Approximate values: calculated results with some random noise added.

For the φ<sub>Bp</sub> for LaPt2 on Ga2AsP(001) (remark: this method failed its lab check), the approximate r2SCAN with HSE06 band edges value is 1.05 eV.
For the φ<sub>Bp</sub> of rhombohedral RbSmS<sub>2</sub>(0001) contacted by hcp Tl(10-11) (remark: this method failed a lab check: a barrier's change between two metals on one substrate; 4f levels left out), approximate r2SCAN+rVV10 with HSE06 band edges yields 0.09 eV.
According to approximate r2SCAN with HSE06 band edges, the φ<sub>Bp</sub> for the Si(100)–WSi<sub>2</sub> interface, with Pt segregated at the interface (remark: this method failed its lab check) equals about 0.2 eV.
At the approximate r2SCAN with HSE06 band edges level, the φ<sub>Bp</sub> for Ti5Si3 on Si(111), with segregated Sc (remark: this method failed its lab check) is 0.5 eV.
The approximate r2SCAN+rVV10 with HSE06 band edges value of the φ<sub>Bp</sub> for sulvanite-type Cu<sub>3</sub>VSe<sub>4</sub>(110) contacted by orthorhombic Pd<sub>3</sub>S(110) (remark: this method failed a lab check: a barrier's change between two metals on one substrate) is 1.09 eV.
For the CdZnTe<sub>2</sub>(001)–TaC interface (remark: this method failed a lab check: a barrier's change between two contacts on one III–V crystal; this method failed a lab check: a barrier's change between two nitrides or other such compounds on Si or Ge), the φ<sub>Bp</sub> at the approximate r2SCAN with HSE06 band edges level of theory is 1.64 eV.
